ML-DFT (r2SCAN) predicts that triclinic Cu3Ag2F9 in P1 has an estimated energy band gap of 0.00 eV.
ML-DFT (r2SCAN) gives monoclinic Li4Ag2AsAtS5 in Cc a shear modulus G of 12.2 GPa.
ML-DFT (r2SCAN) predicts that Be15NiO16 in P1 has a κL (avg., isotopically pure, 300 K, r2SCAN-BTE) of 61 W/mK.
ML-r2SCAN+rVV10 gives triclinic PtC6N4H8Br2 in P-1 a CBM effective mass of 3.1 m₀.